Al2CaSe4 [#66]
functional: ML-r2SCAN+rVV10 and r2SCAN
position of the strongest infrared absorption band: 323 cm^-1

O6Sr3W [#148]
functional: ML-r2SCAN meta-GGA
position of the strongest infrared absorption band: 411 cm^-1